ZnxCd1−xTe (x = 0.25)/MgTe heterostructure, coherently strained to (001)-oriented ZnS | ML-HSE06 + spin-orbit coupling (remark: this method failed a lab check) | conduction-band edge of the second layer above that of the first layer: 0.38 eV
GaSb/GaAs1−xSbx (x = 0.4375) heterostructure, coherently strained to (001)-oriented InP | ML-HSE06 + spin-orbit coupling (remark: this method failed a lab check) | conduction-band edge of the second layer above that of the first layer: -0.45 eV
AlAs1−xSbx (x = 0.8125)/AlxGa1−xSb (x = 0.3125) heterostructure, coherently strained to (001)-oriented InP | ML-HSE06 + spin-orbit coupling (remark: this method failed a lab check) | conduction-band edge of the second layer above that of the first layer: 0.08 eV
GaAs1−xSbx (x = 0.4375)/InxGa1−xAs (x = 0.125) heterostructure, coherently strained to (001)-oriented GaAs | ML-HSE06 + spin-orbit coupling (remark: this method failed a lab check) | conduction-band edge of the second layer above that of the first layer: -0.30 eV
MgS1−xSex (x = 0.1875)/InxGa1−xP (x = 0.0625) heterostructure, coherently strained to (001)-oriented InP | ML-HSE06 + spin-orbit coupling (remark: this method failed a lab check) | conduction-band edge of the second layer above that of the first layer: -0.76 eV
In0.125Al0.25Ga0.625As/InAs on GaSb(001) | ML-HSE06 + spin-orbit coupling (remark: this method failed a lab check) | conduction-band edge of the second layer above that of the first layer: -0.39 eV
Hg0.1875Mg0.8125S0.3125Se0.6875/AlxGa1−xSb (x = 0.5) heterostructure, coherently strained to (001)-oriented GaSb | ML-HSE06 + spin-orbit coupling (remark: this method failed a lab check) | conduction-band edge of the second layer above that of the first layer: 0.67 eV
In0.5625Al0.1875Ga0.25As/InxGa1−xAs (x = 0.4375) heterostructure, coherently strained to (001)-oriented InP | ML-HSE06 + spin-orbit coupling (remark: this method failed a lab check) | conduction-band edge of the second layer above that of the first layer: -0.14 eV